# ML estimates for materials that may not exist

When SrSc2Zr2Sb2S (I4/mmm) is calculated with ML-GGA-PBEsol, the shear modulus is 38.9 GPa.